Surrogate-model predictions

At the surrogate r²SCAN+rVV10 level, R-3m BaTiF6(11-20) on Pmn21 Cu2ZnSiS4(010) shows a work of separation of 0.3 J/m².

At the surrogate r²SCAN+rVV10 level, Pm-3n Mo3Ge(110) on P63/mmc La(0001) shows a work of separation of 3.3 J/m².

At the surrogate r²SCAN+rVV10 level, Th (111) grown on YCo$_{5}$ (11$\bar{2}$1) shows a work of separation of 3.6 J/m².

At the surrogate r²SCAN+rVV10 level, Ti$_{5}$Si$_{3}$ (0001) grown on TiRu (111) shows a work of separation of 5.4 J/m².

At the surrogate r²SCAN+rVV10 level, Er (0001) grown on CoSi (111) shows a work of separation of 4.3 J/m².

According to surrogate r²SCAN+rVV10, RuAl (100) grown on Sr$_{3}$Ti$_{2}$O$_{7}$ (001) (remark: this method failed a lab check: work of separation) has a work of separation of 1.6 J/m².

At the surrogate r²SCAN+rVV10 level, Sr$_{2}$Ta$_{2}$O$_{7}$ (010) grown on tetragonal BaTiO$_{3}$ (100) shows a work of separation of 1.4 J/m².

According to surrogate r²SCAN+rVV10, I4/mmm Pa(110) on P63/mmc Ru(0001) has a work of separation of 5.3 J/m².